Estimated by a model fitted to DFT

Compound & Theory & Work of separation (WoS) [J m-2] \\
\hline
I4/mcm W5Si3(100) on P-31c Ti6O(10-10) & estimated r²SCAN+rVV10 & 5.17 \\